intermetallic RuGa<sub>2</sub>Al(010) surface (Cmmm)
functional: ML-RPBE
ΔE<sub>ads</sub>(OOH) at the RPBE level: 2.84 eV

Pt(111) on Mg-ended MgB2(0001) (aluminium diboride structure)
functional: ML-r2SCAN+rVV10
remark: this method failed a lab check
ideal work of separation (W<sub>sep</sub>): 4.48 J m-2

DyClF<sub>2</sub> (Cmcm)
functional: ML-r2SCAN+rVV10
remark: 4f levels left out
predicted band gap: 5.62 eV

Ba2AuZn4Al3 (P-4m2)
functional: ML-r2SCAN
plasma frequency ω<sub>p</sub>: 4.38 eV

amorphous Bi19Te81
functional: ML-r2SCAN+rVV10
remark: a learned potential made the glass
formation energy: 0.01 eV atom⁻¹

intermetallic TaNbCo (Fmmm)
functional: ML-PBEsol
electrical resistivity at 300 K: 60 μΩ-cm

intermetallic YCuIn<sub>2</sub> (P4/nmm), neutral Y monovacancy (VY), Y-rich chemical potentials
functional: ML-r2SCAN
E<sub>f</sub>: 2.49 eV

TiCo<sub>3</sub> on a SiGe (110) substrate
functional: ML-r2SCAN
interfacial energy: 0.63 J m-2

Fe<sub>3</sub>Al<sub>3</sub>Te<sub>3</sub>O<sub>14</sub>(001) surface (P2), from the bulk band edges
functional: ML-r2SCAN+U
valence band maximum below the vacuum level: 4.76 eV

SrLu<sub>2</sub>O<sub>4</sub> (strontium lutetium oxide) (Pnma), neutral Sr monovacancy (VSr), Sr-rich chemical potentials
functional: ML-r2SCAN
E<sub>f</sub>: 8.19 eV

CsCdAs (cesium cadmium arsenide) (P4/nmm)
functional: ML-r2SCAN+rVV10
valence-band hole effective mass: 0.54 m₀

FeVO<sub>4</sub> (iron vanadium oxide) (C2/m)
functional: ML-HSE06
clamped-ion dielectric permittivity ε(∞): 5.34

SrZr0.75Sn0.25O3/LaGa0.25Sc0.75O3 on SrHfO3(001)
functional: an ML model of a dielectric-dependent hybrid + spin-orbit coupling
remark: this method failed a lab check
band offset VBM(SrZr<sub>0.75</sub>Sn<sub>0.25</sub>O<sub>3</sub>) − VBM(LaGa<sub>0.25</sub>Sc<sub>0.75</sub>O<sub>3</sub>): -0.61 eV

LaPt2As2 (P4/nmm)
functional: ML-r2SCAN
bulk modulus B<sub>0</sub>: 134 GPa

Zr2Ni2InBi (I-42d), In on Ni's site
functional: an ML model of the study of a defect (r2SCAN, against HSE06's band edges)
remark: further charges may be stable
defect formation energy for a midgap Fermi level, minimized over the allowed atomic chemical potentials: 2.27 eV

Cu<sub>5</sub>O<sub>12</sub>P<sub>2</sub> (P-1), 300 K
functional: ML-r2SCAN
lattice thermal conductivity without isotope scattering: 2.98 W/mK